Estimates for ideal, clean interfaces

Formula & Functional & Remark & Work of separation [J m⁻²] \\
\hline
Fm-3m Ag(100) on Fm-3m Ca(100) & ML-r2SCAN+rVV10 & - & 1.65 \\
Co2AlSi2(0001)/PtCoO2(01-12) interface & ML-r2SCAN+rVV10 & - & 2.34 \\
RuS2(100)/KN3(112) interface & ML-r2SCAN+rVV10 & - & 0.63 \\
P42/mnm V8N(100) on Imma BaPbO3(001) & ML-r2SCAN+rVV10 & this method failed a lab check: work of separation & 5.31 \\